ML-r2SCAN+rVV10 with HSE06 band edges gives the 1L-WS₂/NiTe₂ interface (remark: this method failed a lab check) an electron barrier height of 0.84 eV. ML-r2SCAN+rVV10 with HSE06 band edges gives the 1L-PdS₂/WSi₂(110) interface (remark: this method failed a lab check) an electron barrier height of 0.72 eV. ML-r2SCAN+rVV10 with HSE06 band edges predicts that the 1L-GaSe/Nb(110) interface (remark: this method failed a lab check) has an electron barrier height of 1.47 eV. ML-r2SCAN+rVV10 with HSE06 band edges gives the 1L-MoSe₂/Cu(110) interface (remark: this method failed a lab check) an electron barrier height of 0.59 eV. ML-r2SCAN+rVV10 with HSE06 band edges predicts that the 1L-MoSSe (S side down)/TiS₂ interface (remark: this method failed a lab check) has an electron barrier height of 1.40 eV. ML-r2SCAN+rVV10 with HSE06 band edges gives the 1L-HfS₂/TiC(100) interface (remark: this method failed a lab check) an electron barrier height of 0.26 eV. ML-r2SCAN+rVV10 with HSE06 band edges gives the 1L-WS₂/Os(101̄0) interface (remark: this method failed a lab check) an electron barrier height of 0.86 eV. ML-r2SCAN+rVV10 with HSE06 band edges predicts that the 1L-WSSe (S side down)/Au(100) interface (remark: this method failed a lab check) has an electron barrier height of 0.66 eV. ML-r2SCAN+rVV10 with HSE06 band edges gives the 1L-SnSe/Re(101̄0) interface (remark: this method failed a lab check) an electron barrier height of 0.55 eV. ML-r2SCAN+rVV10 with HSE06 band edges predicts that the 1L-WSi₂N₄/TiN(100) interface (remark: this method failed a lab check) has an electron barrier height of 0.08 eV. ML-r2SCAN+rVV10 with HSE06 band edges gives the 1L-ZrS₂/1T-TaS₂ interface (remark: this method failed a lab check) an electron barrier height of 0.35 eV. ML-r2SCAN+rVV10 with HSE06 band edges gives the 1L-HfSe₂/IrTe₂ interface (remark: this method failed a lab check) an electron barrier height of 0.30 eV. ML-r2SCAN+rVV10 with HSE06 band edges gives the 1L-PbI₂/Ta(110) interface (remark: this method failed a lab check) an electron barrier height of 1.12 eV. ML-r2SCAN+rVV10 with HSE06 band edges predicts that the 1L-arsenene/Mo(110) interface (remark: this method failed a lab check) has an electron barrier height of 0.83 eV. ML-r2SCAN+rVV10 with HSE06 band edges gives monolayer GaS on Ag(110) (remark: this method failed a lab check) an electron barrier height of 0.39 eV. ML-r2SCAN+rVV10 with HSE06 band edges predicts that monolayer WS2 on VTe2 (remark: this method failed a lab check) has an electron barrier height of 1.06 eV.